{"formula": "KNa3(NO3)4", "sg": "R32", "xc": "ML-DFT-r2SCAN", "electron effective mass [mₑ]": 3}
{"formula": "SrBi6V4O20", "sg": "P-1", "xc": "ML-DFT-r2SCAN", "high-frequency relative permittivity": 5.0}
{"formula": "interface between Ni(111) and NaTaO3(120)", "xc": "ML-r²SCAN+rVV10 with HSE06 band edges", "barrier height Φ_Bn [eV]": 0.4}
{"formula": "SrCaSc5In3O2", "sg": "I4/mmm", "xc": "ML-DFT-r2SCAN", "formation energy from the elements [eV/atom]": -1.4}
{"formula": "Zn4HF7", "sg": "Cmc21", "case": "calculated at 300 K", "xc": "ML-DFT-r2SCAN", "lattice thermal conductivity κ_pure of isotopically pure material [W/(m K)]": 2.2}
{"formula": "Lu2Si2O7", "sg": "P41212", "case": "F_O", "xc": "an ML model of the study of a defect (r²SCAN, against HSE06's band edges)", "remark": "further charges may be stable", "energy of formation of the defect with the Fermi energy at the gap centre, in the growth limit that favours it [eV]": 0.2}
{"formula": "Ho6SnGeS4", "sg": "Immm", "xc": "ML-r²SCAN+rVV10", "incompressibility [GPa]": 87}
{"formula": "Sn2Ge", "sg": "C2/m", "case": "(211) surface plane", "xc": "ML-DFT-r2SCAN", "surface energy [J m-2]": 0.8}
{"formula": "ML GeSe supported on ZrSiS", "xc": "ML-r²SCAN+rVV10 with HSE06 band edges", "remark": "this method failed a lab check", "barrier height Φ_Bn [eV]": 1.4}
{"formula": "LiPbPO4", "sg": "Pna21", "case": "Li and Pb on each other's sites, charge: 0", "xc": "ML-DFT-r2SCAN", "energy required to interchange two atoms on nearby lattice sites [eV]": 1.4}
{"formula": "La2Ta4GaSn3", "sg": "P-4m2", "xc": "ML-DFT-r2SCAN", "formation energy from the elements [eV/atom]": -0.3}
{"formula": "film of Ba3SiO5(001) [I4/mcm] on InP(110) [F-43m]", "xc": "ML-r²SCAN+rVV10 with HSE06 band edges", "VBO (Ba3SiO5 relative to InP) [eV]": -0.4}
{"formula": "film of MgTe2(110) [Pa-3] on PrN(100) [Fm-3m]", "xc": "ML-r²SCAN+rVV10 with HSE06 band edges", "remark": "4f levels left out", "VBO (MgTe2 relative to PrN) [eV]": -0.2}
{"formula": "a-HfO2 with a crystalline MoW metal gate", "xc": "ML-DFT-r2SCAN", "remark": "a learned potential made the glass", "work of adhesion W_ad for rigid separation [J m-2]": 2.6}
{"formula": "Sr10Pd11Sb2S23", "sg": "Pm", "case": "(001) surface plane", "xc": "an ML model of the study of adsorption in HSE06+D4 (starting from r²SCAN's structures)", "H* adsorption energy ΔE_ads (hybrid DFT, HSE06+D4) [eV]": -0.3}
{"formula": "Sc5O4N2", "sg": "Cmcm", "case": "(001) surface plane", "xc": "ML-DFT-r2SCAN", "vacuum work function [eV]": 2.8}
{"formula": "melt-quenched amorphous Zr10.4Si10.4In9Zn7.5O62.7", "xc": "ML-r²SCAN+rVV10", "remark": "a learned potential made the glass", "density [g cm⁻³]": 4.9}
{"formula": "CuTa2Se6", "sg": "P-3m1", "xc": "ML-r²SCAN+rVV10", "incompressibility [GPa]": 44}
{"formula": "Al4Cd3Hg4Te12Ru", "sg": "P1", "case": "(010) surface", "xc": "ML-r²SCAN+rVV10", "surface energy [J m-2]": 0.4}
{"formula": "melt-quenched amorphous Ta15.6Bi14.2Ti3.3O66.9", "xc": "ML-r²SCAN with HSE06's shift", "remark": "a learned potential made the glass; this method failed a lab check", "predicted Tauc gap energy E_T [eV]": 4.0}
{"formula": "Ni3N(10-11) [P6322] on Zn2SnO4(010) [Imma] [spinel (110)]", "xc": "ML-r²SCAN+rVV10 with HSE06 band edges", "remark": "this method failed a lab check", "barrier height Φ_Bn [eV]": 0.5}
{"formula": "K25Sn4Sb12As", "sg": "Pbca", "xc": "an ML model of an optimally tuned hybrid with spin-orbit coupling", "predicted band gap [eV]": 1.4}
{"formula": "melt-quenched amorphous germanium-phosphorus-tellurium-selenium (7 at.% Ge, 7 at.% P, 32 at.% Te and 54 at.% Se)", "xc": "ML-r²SCAN+rVV10", "remark": "a learned potential made the glass", "ΔE_form [eV/atom]": 0.0}
{"formula": "interface between CuPd(110) and MoSi2(101)", "xc": "ML-r²SCAN+rVV10", "remark": "this method failed a lab check", "interface separation energy [J m-2]": 3.8}
{"formula": "CuCrHfO6", "sg": "P42nm", "xc": "ML-DFT-HSE06", "predicted band gap [eV]": 1.3}
{"formula": "NiAs2Se6", "sg": "C2", "xc": "ML-r²SCAN and r²SCAN+rVV10", "low-frequency dielectric constant": 17}
{"formula": "Nb2Fe", "sg": "P42/mnm", "xc": "ML-DFT-r2SCAN", "plasma energy [eV]": 2.2}
{"formula": "Sm2Pt4GaPb", "sg": "P-3m1", "case": "(01-13) surface plane", "xc": "ML-DFT-PBEsol", "vacuum work function [eV]": 3.8}
{"formula": "interface between Au2Pb and Si(001), with segregated O", "xc": "ML-DFT-r2SCAN", "interfacial energy per unit area (γ_int) [J m-2]": -0.3}
{"formula": "Fe on InGaAs2(110)", "xc": "ML-DFT-r2SCAN", "interfacial energy per unit area (γ_int) [J m-2]": 3.4}
{"formula": "MnTe", "sg": "P4/nmm", "case": "(001) surface plane, from the bulk band edges", "xc": "ML-r²SCAN+rVV10", "ionisation energy [eV]": 5.4}
{"formula": "a-Hf0.9Si0.1O1.71N0.19/Si insulator-semiconductor interface", "xc": "ML-r²SCAN with hybrid band edges", "remark": "a learned potential made the glass; this method failed a lab check", "conduction-edge offset (Hf0.9Si0.1O1.71N0.19 relative to Si) [eV]": 1.4}